Estimated by a model fitted to DFT

* I4/mmm Ca4Bi2O(001) on Pnnm RuSb2(101): ML-predicted r2SCAN+rVV10 work of separation 1.24 J/m²
* Ta2C (01-11) on ScNiSb (110): ML-predicted r2SCAN+rVV10 (remark: this method failed a lab check: work of separation) work of separation 2.56 J/m²
* R-3m PtCoO2(01-12) on Pmn21 WTe2(001): ML-predicted r2SCAN+rVV10 work of separation 0.7 J/m²
* Cu (100) on SiO2 (110) (I-42d): ML-predicted r2SCAN+rVV10 (remark: this method failed a lab check: work of separation) work of separation 1.47 J/m²
* Ti3InN (100) on Ti4O5 (001): ML-predicted r2SCAN+rVV10 work of separation 3.01 J/m²
* Fm-3m Ni(100) on I-42d CdSnAs2(110): ML-predicted r2SCAN+rVV10 (remark: this method failed a lab check: work of separation) work of separation 2.46 J/m²
* LaMg (100) on Cd (10-11): ML-predicted r2SCAN+rVV10 work of separation 1.98 J/m²
* TlF (100) on cubic BN (110): ML-predicted r2SCAN+rVV10 work of separation 0.39 J/m²
* TiSi2 (010) (Cmcm) on V3Sn (111): ML-predicted r2SCAN+rVV10 work of separation 3.94 J/m²
* Pnma SrNbO3(010) on P-421c Pd4S(001): ML-predicted r2SCAN+rVV10 work of separation 2.43 J/m²
* TiO2 (110) (brookite structure)/Bi (0001) interface: ML-predicted r2SCAN+rVV10 (remark: this method failed a lab check: a work of adhesion's change between two substrates) work of separation 0.37 J/m²
* ZrS3 (001) on TcP3 (100): ML-predicted r2SCAN+rVV10 work of separation 0.28 J/m²
* Co2Al9 (001) on CuMnAs (100): ML-predicted r2SCAN+rVV10 work of separation 2.4 J/m²
* TiGa3 (112) on LaTe (100): ML-predicted r2SCAN+rVV10 work of separation 1.34 J/m²
* Sr-terminated SrMoO3 (001) (cubic perovskite type)/Pd (001) interface: ML-predicted r2SCAN+rVV10 (remark: this method has passed no lab check, and failed one on pairs that react) work of separation 1.72 J/m²
* Cu3Au(111) on TiB(101) (FeB structure): ML-predicted r2SCAN+rVV10 (remark: this method has passed no lab check, and failed one on pairs that react) work of separation 3.01 J/m²
* SiGe (110) on La2O2Se (01-11): ML-predicted r2SCAN+rVV10 work of separation 1.09 J/m²
* TaP (103) on NiSi2 (111): ML-predicted r2SCAN+rVV10 work of separation 1.85 J/m²
* hexagonal NbN (10-10) on K3AuO (110): ML-predicted r2SCAN+rVV10 (remark: this method failed a lab check: work of separation) work of separation 0.67 J/m²
* LaPb3 (111) on LaSn3 (111): ML-predicted r2SCAN+rVV10 work of separation 1.42 J/m²
* NbAs (001) on Bi2GeO5 (100): ML-predicted r2SCAN+rVV10 (remark: this method failed a lab check: work of separation) work of separation 3.43 J/m²
* MgTiO3 (0001) (ilmenite type)/Ca (111) interface: ML-predicted r2SCAN+rVV10 (remark: this method failed a lab check: a work of adhesion's change between two substrates) work of separation 1.83 J/m²
* TiN(001) on PbWO4(101) (scheelite structure): ML-predicted r2SCAN+rVV10 (remark: this method failed a lab check: a work of adhesion's change between two substrates) work of separation 0.96 J/m²
* Pnma ZrPtGe(001) on Cmcm AgCuS(001): ML-predicted r2SCAN+rVV10 (remark: this method failed a lab check: work of separation) work of separation 2.62 J/m²